Estimated by a model fitted to DFT

- α-quartz SiO2, Sc at a site normally held by Si paired with the Al-on-Si substitution at nearest-neighbour distance: ML-HSE06 fixed-charge binding energy for Al_Si(-1) + Sc_Si(-1) → Al_Si–Sc_Si(-2) -1.26 eV
- β-Ga2O3 in C2/m, complex of tin substituting for gallium and tungsten replacing a gallium atom: ML-HSE06 charge-neutral pair binding energy -0.06 eV